Surrogate-model predictions

{"formula": "bulk hexagonal BN", "case": "nearest-neighbor pair of a H atom at an interstitial site and a La atom occupying a B site", "xc": "ML-predicted HSE06", "remark": "shallow levels aren't counted", "+1/-1 level, VBM-referenced [eV]": 3.56}
{"formula": "monoclinic HfO2", "case": "N substituting for O next to N in place of one O atom", "xc": "ML-estimated HSE06", "remark": "shallow levels aren't counted", "position of the +2/+1 level above the VBM [eV]": 2.41}
{"formula": "bixbyite Sc2O3", "case": "Na_Sc substitutional defect and substitutional Se on the O site on neighbouring sites", "xc": "estimated HSE06", "remark": "shallow levels aren't counted", "+4/+2 ionization level above the VBM [eV]": 0.55}
{"formula": "ZrSiO4", "sg": "I41/amd", "case": "nearest-neighbor pair of a vacant Zr site and Cd substituting for Zr", "xc": "ML-estimated HSE06", "binding energy (positive if they attract) (Cd_Zr(-2) + v_Zr(-4) → Cd_Zr–v_Zr(-6)) [eV]": -1.91}
{"formula": "CdTe", "sg": "F-43m", "case": "interstitial C atom with charge -2, zinc-blende", "xc": "ML-estimated r2SCAN", "long-range migration barrier [eV]": 0.89}
{"formula": "β-Si3N4", "sg": "P63/m", "case": "Mg substituting for Si next to substitutional P on the N sublattice", "xc": "ML-predicted HSE06", "energy lowering upon pairing, Mg_Si(0) + P_N(+2) + h⁺ → Mg_Si–P_N(+3) [eV]": 5.98}
{"formula": "wurtzite ZnO", "sg": "P63mc", "case": "Fe_Zn-Ga_Zn pair", "xc": "ML-HSE06", "remark": "shallow levels aren't counted", "location of ε(+2/+1) above the valence band edge [eV]": 1.32}
{"formula": "wurtzite GaN", "case": "Be_Ga-N_i pair", "xc": "surrogate HSE06", "Fermi-level-dependent binding energy at the valence band's top [eV]": 2.73}
{"formula": "wurtzite AlN", "sg": "P63mc", "case": "vacancy on the N site beside Al on the N site", "xc": "ML-HSE06", "remark": "shallow levels aren't counted", "E_C − ε(+2/+1) [eV]": 2.94}
{"formula": "quartz-type GeO2", "case": "complex of a fluorine interstitial and an extra, interstitial potassium atom", "xc": "ML-estimated HSE06", "remark": "shallow levels aren't counted", "+1/0 level, VBM-referenced [eV]": 0.95}
{"formula": "hexagonal La2O3", "sg": "P-3m1", "case": "Fe_La-Co_i complex", "xc": "ML-predicted HSE06", "remark": "shallow levels aren't counted", "location of ε(+3/+2) above the valence band edge [eV]": 1.44}
{"formula": "4H-SiC", "case": "complex of an Au_C substitution and a gallium atom occupying a silicon site", "xc": "ML-estimated HSE06", "binding energy of the 0 complex [eV]": 1.18}
{"formula": "zinc-blende GaAs", "sg": "F-43m", "case": "one Sc atom in place of a host Ga atom as a nearest neighbour of a single Ga vacancy", "xc": "ML-HSE06", "association energy for Sc_Ga(0) + v_Ga(-2) → Sc_Ga–v_Ga(-2) [eV]": 0.16}
{"formula": "low quartz (SiO2)", "case": "complex of the H interstitial and Zn substituting for Si at nearest-neighbour separation", "xc": "surrogate HSE06", "stabilization energy of the pair in Zn_Si(-1) + H_i(+1) → Zn_Si–H_i(0) [eV]": 2.26}
{"formula": "zinc-blende AlAs", "case": "substitutional N on the As site with the C_As substitutional defect as its nearest neighbour", "xc": "surrogate HSE06", "energy released by the reaction C_As(-1) + N_As(0) → C_As–N_As(-1) [eV]": -0.18}
{"formula": "baddeleyite (ZrO2)", "case": "nearest-neighbour configuration of a single Te atom replacing O and an interstitial K atom", "xc": "ML-predicted HSE06", "remark": "shallow levels aren't counted", "transition level above valence band (+5/+3) [eV]": 1}
{"formula": "zinc-blende SiGe", "case": "nearest-neighbor pair of a Sr_Si substitution and Mg on the Ge site, an ordered alloy", "xc": "ML-estimated HSE06", "remark": "shallow levels aren't counted", "transition level above valence band (+1/0) [eV]": 0.12}
{"formula": "Ge", "sg": "Fd-3m", "case": "interstitial Si in the 0 charge state, diamond-cubic", "xc": "estimated r2SCAN", "diffusion barrier [eV]": 0.56}
{"formula": "InGaZnO4", "sg": "P2/m", "case": "Ca-on-Ga substitution in the first coordination shell of a vacancy left by a missing Ga atom, an ordered alloy", "xc": "surrogate HSE06", "remark": "shallow levels aren't counted", "(+1/0) level measured from the valence band maximum [eV]": 0.62}
{"formula": "zinc-blende ZnS", "case": "mobile interstitial Sn [+4]", "xc": "ML-r2SCAN", "energy barrier for diffusion (excluding formation) [eV]": 1.81}
{"formula": "zinc-blende ZnTe", "case": "Al_Zn-Mo_Zn pair", "xc": "estimated HSE06", "binding energy of the complex formed via Al_Zn(+1) + Mo_Zn(0) → Al_Zn–Mo_Zn(+1) [eV]": 0.13}
{"formula": "Hf0.5Zr0.5O2 in hafnia's polar orthorhombic form, with Hf and Zr in alternate (001) planes", "case": "nearest-neighbor pair of Si replacing a Zr atom and Re in place of one Hf atom", "xc": "surrogate HSE06", "remark": "shallow levels aren't counted", "distance of the +4/+3 level below the conduction band [eV]": 5.2}
{"formula": "YF3", "sg": "Pnma", "case": "Fe migration by the interstitial mechanism, orthorhombic, charge +1", "xc": "ML-predicted r2SCAN", "kinetic barrier to long-range diffusion [eV]": 1.08}
{"formula": "CaF2", "sg": "Fm-3m", "case": "one Co atom in an interstitial position as a nearest neighbour of substitutional Cl on the F site", "xc": "surrogate HSE06", "remark": "shallow levels aren't counted", "+3/+2 ionization level above the VBM [eV]": 1.54}
{"formula": "bixbyite In2O3", "case": "Ta on the In sublattice paired with Ag substituting for In at nearest-neighbour distance", "xc": "estimated HSE06", "binding energy associated with Ag_In(-2) + Ta_In(+2) → Ag_In–Ta_In(0) [eV]": 1.76}
{"formula": "MoS2", "sg": "P63/mmc", "case": "Ga migration by the interstitial mechanism, bulk 2H, charge +3", "xc": "ML-r2SCAN", "migration barrier [eV]": 1.09}
{"formula": "Al2O3", "case": "vacancy-mediated Ta_Al (V_Al partner) in the -1 charge state, θ-phase", "xc": "surrogate r2SCAN", "migration barrier [eV]": 3.06}
{"formula": "diamond", "case": "one Cu atom in place of a host C atom paired with the Mg-on-C substitution at nearest-neighbour distance", "xc": "estimated HSE06", "remark": "shallow levels aren't counted", "thermodynamic charge transition level (-1/-2) from the valence band [eV]": 3.58}
{"formula": "WS2", "case": "Te interstitial carrying total charge 0, bulk 2H", "xc": "ML-predicted r2SCAN", "migration barrier [eV]": 1.06}
{"formula": "Ga2O3", "sg": "C2/m", "case": "As migration by the vacancy mechanism, β-phase, on O's site, paired with a vacancy of O, charge -1", "xc": "ML-estimated r2SCAN", "migration barrier [eV]": 3.69}
{"formula": "TiC", "case": "In_Ti with a neighbouring V_Ti, rock-salt", "xc": "estimated r2SCAN", "activation energy for migration [eV]": 5.34}
{"formula": "orthorhombic Si2N2O", "case": "Ti_Si-Zr_Si pair", "xc": "ML-predicted HSE06", "remark": "shallow levels aren't counted", "0/-1 thermodynamic level (from VBM) [eV]": 4.32}